Estimated by a model fitted to DFT

| formula | symmetry | system | theory | migration barrier [eV] |
|---|---|---|---|---|
| TaC | Fm-3m | S migration by the vacancy mechanism, rock-salt, on C's site, paired with a vacancy of C | surrogate r²SCAN | 3.57 |
| rutile GeO$_2$ | - | interstitial cobalt (Co$_\text{i}$) diffusion, +3 charge state | ML-estimated r²SCAN | 2.31 |
| Si | Fd-3m | As migration by the interstitial mechanism, diamond-cubic, charge +3 | surrogate r²SCAN | 1.38 |
| polar orthorhombic HfO$_2$ | - | interstitial palladium (Pd$_\text{i}$) diffusion, +1 charge state | estimated r²SCAN | 1.7 |
| SnO | P4/nmm | S migration by the interstitial mechanism, tetragonal, charge -2 | surrogate HSE | 0.47 |
| bulk 2H-MoS$_2$ | - | interstitial rhenium (Re$_\text{i}$) diffusion, +2 charge state | ML-estimated r²SCAN | 1.44 |
| TiO2 | P42/mnm | Y migration by the interstitial mechanism, rutile, charge +3 | estimated r²SCAN | 1.38 |
| AlN | - | vacancy-assisted diffusion of substitutional strontium on aluminum sites, -4 charge state | estimated r²SCAN | 2.88 |
| InGaAs2 | P-4m2 | B migration by the interstitial mechanism, ordered zinc-blende, charge +3 | estimated HSE | 1.26 |
| WC-type TaN | - | vacancy-assisted diffusion of substitutional oxygen on tantalum sites | ML-estimated r²SCAN | 4.06 |
| bixbyite In$_2$O$_3$ | - | interstitial arsenic (As$_\text{i}$) diffusion, +1 charge state | ML-estimated HSE | 1.13 |
| rhombohedral YOF | - | interstitial arsenic (As$_\text{i}$) diffusion, -1 charge state | surrogate r²SCAN | 1.65 |
| ZnSe | - | interstitial ruthenium (Ru$_\text{i}$) diffusion, neutral | ML-r²SCAN | 0.88 |
| Rh | - | vacancy-assisted diffusion of substitutional fluorine on rhodium sites | ML-predicted r²SCAN | 0.98 |
| monoclinic ZrO$_2$ | - | vacancy-assisted diffusion of substitutional arsenic on oxygen sites, -1 charge state | ML-predicted HSE | 3 |
| Ir | - | interstitial helium (He$_\text{i}$) diffusion | surrogate r²SCAN | 0.44 |
| zircon-type HfSiO$_4$ | - | interstitial manganese (Mn$_\text{i}$) diffusion, +3 charge state | ML-r²SCAN | 0.65 |
| SiC | P63mc | Ni migration by the interstitial mechanism, 4H, charge +2 | surrogate r²SCAN | 2.38 |
| α-quartz SiO$_2$ | - | interstitial bromine (Br$_\text{i}$) diffusion, +1 charge state | ML-estimated r²SCAN | 0.56 |
| InP | - | vacancy-assisted diffusion of substitutional carbon on phosphorus sites, +2 charge state | ML-predicted r²SCAN | 2.09 |
| GaAs | F-43m | Cu migration by the interstitial mechanism, zinc-blende, charge 0 | ML-predicted HSE | 0.31 |
| cuprite Cu$_2$O | - | interstitial sulfur (S$_\text{i}$) diffusion, neutral | estimated r²SCAN | 0.5 |
| corundum Al$_2$O$_3$ | - | interstitial scandium (Sc$_\text{i}$) diffusion, +3 charge state | ML-r²SCAN | 3.62 |
| CdTe | - | interstitial gold (Au$_\text{i}$) diffusion, -1 charge state | ML-estimated r²SCAN | 0.76 |
| rock-salt ZrN | - | vacancy-assisted diffusion of substitutional barium on nitrogen sites | estimated r²SCAN | 3.5 |
| C | Fd-3m | Pt migration by the interstitial mechanism, diamond-cubic, charge +2 | surrogate r²SCAN | 4.23 |
| zinc-blende BAs | - | interstitial vanadium diffusion, -1 charge state | surrogate HSE | 2.46 |
| rhombohedral LaAlO$_3$ | - | interstitial hydrogen (H$_\text{i}$) diffusion, -1 charge state | ML-predicted HSE | 1.08 |
| GaN | - | vacancy-assisted diffusion of substitutional arsenic on gallium sites, -1 charge state | surrogate r²SCAN | 2.96 |
| fluorite-type CaF$_2$ | - | interstitial sulfur (S$_\text{i}$) diffusion, -2 charge state | surrogate r²SCAN | 0.99 |
| bulk 2H-WS$_2$ | - | interstitial tin (Sn$_\text{i}$) diffusion, neutral | surrogate HSE | 1.07 |
| BeO | P63mc | vanadium migration by the interstitial mechanism, wurtzite, charge +1 | ML-estimated r²SCAN | 1.89 |